Surrogate-model predictions

According to ML-r2SCAN, W on Zn moving with a neighbouring V_Zn in the -2 charge state in zinc-blende ZnS has a hopping barrier for long-range diffusion of 1.69 eV.

According to ML-estimated r2SCAN, mobile interstitial Br carrying total charge +1 in YOF (rhombohedral) has a rate-limiting migration barrier of 1.28 eV.

According to ML-r2SCAN, Ge on B moving with a neighbouring V_B in charge state -1 in BAs (F-43m) (zinc-blende) has a long-range migration barrier of 3.59 eV.

According to ML-r2SCAN, interstitial C with charge -2 in Ga2O3 (β-phase) has an energy barrier for diffusion (excluding formation) of 1.56 eV.

According to ML-estimated r2SCAN, mobile interstitial Na in charge state +1 in ZrO2 (P42/nmc) (tetragonal) has a rate-limiting migration barrier of 1.95 eV.

At the ML-predicted r2SCAN level, Nb migration by the vacancy mechanism in InP (F-43m) (zinc-blende, on In's site, paired with a vacancy of In, charge -1) shows an activation energy for migration of 1.77 eV.

At the surrogate r2SCAN level, B substituting Hf and migrating via a Hf vacancy carrying total charge -5 in HfO2 (Pca21) (polar orthorhombic) shows a migration energy of 2.35 eV.

At the estimated r2SCAN level, Se on interstitial sites carrying total charge 0 in HfSiO4 (zircon-type) shows a rate-limiting migration barrier of 0.41 eV.

At the ML-r2SCAN level, As(Al) diffusing via V(Al) with charge -1 in Al2O3 (C2/m) (θ-phase) shows a migration barrier of 3.1 eV.

According to ML-HSE06, mobile interstitial Br with charge +1 in LaAlO3 (rhombohedral) has a kinetic barrier to long-range diffusion of 1.62 eV.

According to ML-r2SCAN, Ru(i) [+1] in Si2N2O (Cmc21) (orthorhombic) has a diffusion barrier of 0.64 eV.

According to ML-r2SCAN, the interstitial B atom [+1] in quartz-type GeO2 has a migration barrier of 1.76 eV.

According to estimated r2SCAN, Ga-site Mn with an adjacent Ga vacancy carrying total charge -2 in GaAs (F-43m) (zinc-blende) has a migration barrier of 2.05 eV.

According to ML-HSE06, vacancy-mediated antimony diffusion in TiO2 (P42/mnm) (rutile, on Ti's site, paired with a vacancy of Ti, charge -3) has a migration enthalpy of 2.26 eV.

According to surrogate r2SCAN, Fe_Si–V_Si pair in the +1 charge state in Si (diamond-cubic) has an activation energy for migration of 1.4 eV.

At the estimated r2SCAN level, Mn migration by the interstitial mechanism in In2O3 (Ia-3) (bixbyite, charge +4) shows an activation energy for migration of 1.3 eV.

At the ML-predicted r2SCAN level, interstitial Se atoms in the 0 charge state in GaSb (F-43m) (zinc-blende) shows a diffusion barrier of 0.85 eV.

At the ML-estimated r2SCAN level, Ti substituting C and migrating via a C vacancy with charge -2 in 3C-SiC shows a diffusion barrier of 4.91 eV.

At the surrogate r2SCAN level, the +2 state of interstitial S in bulk 2H-WSe2 shows a migration enthalpy of 1.09 eV.

At the surrogate HSE06 level, substitutional Li on the C sublattice diffusing with a C vacancy, q = -3 in C (diamond-cubic) shows a migration barrier of 6.69 eV.

At the ML-predicted r2SCAN level, the +3 state of Sb_int in β-Si3N4 shows a rate-limiting migration barrier of 0.3 eV.

According to ML-r2SCAN, Nb_i carrying total charge +2 in SnO (tetragonal) has a migration energy of 1.09 eV.

At the ML-predicted r2SCAN level, migration of interstitial Ti in InGaZnO4 (P2/m) (ordered crystalline, charge +2) shows a migration barrier of 1.08 eV.

According to estimated r2SCAN, the -2 state of the Ge_Cd–V_Cd complex in zinc-blende CdTe has a migration barrier of 1.52 eV.

According to ML-r2SCAN, interstitial C in the 0 charge state in SnO2 (rutile) has a diffusion barrier of 1.58 eV.

According to ML-r2SCAN, the Mn interstitial [+1] in In0.5Ga0.5As, with In and Ga in alternate (001) planes (the real alloy is mostly random) has a migration barrier of 0.35 eV.

At the ML-HSE06 level, vacancy-mediated Hf_Be (V_Be partner) carrying total charge 0 in BeO (P63mc) (wurtzite) shows a long-range migration barrier of 2.43 eV.

At the estimated r2SCAN level, Co on interstitial sites carrying total charge +1 in ZnTe (zinc-blende) shows a hopping barrier for long-range diffusion of 0.43 eV.

At the ML-r2SCAN level, Zn-site Sn with an adjacent Zn vacancy in charge state -2 in ZnO (P63mc) (wurtzite) shows a migration barrier of 1.31 eV.

According to surrogate HSE06, Zr on interstitial sites [+2] in ZnSe (F-43m) (zinc-blende) has an activation energy for migration of 1.44 eV.

According to ML-predicted r2SCAN, Y_N bound to a nearest-neighbour N vacancy in TiN (Fm-3m) (rock-salt) has a migration barrier of 3.76 eV.

According to ML-r2SCAN, O substituting Ti and migrating via a Ti vacancy in TiSi2 (Fddd) (C54) has a diffusion barrier of 4.07 eV.